Rough figures, taken from calculations and perturbed at random

When Ti on Hf's site next to Zr on Hf's site in monoclinic HfO2 (P21/c) is calculated with approximate HSE, the binding energy (positive if they attract) (Ti_Hf(+1) + Zr_Hf(0) → Ti_Hf–Zr_Hf(+1)) is -0.26 eV.
We ran approximate HSE on Hf on the Al site neighboring Mg on the Al site in theta-aluminum(III) oxide and found that its binding energy (positive if they attract) (Fermi level at the valence band's top) is 0.29 eV.